## LaZr2F11 (space group Ibam, No. 72)
ML-r2SCAN results
predicted Eg^dir: 6.8 eV

## RbUO3F (space group P21/m, No. 11)
ML-r2SCAN results
predicted Eg^dir: 2.2 eV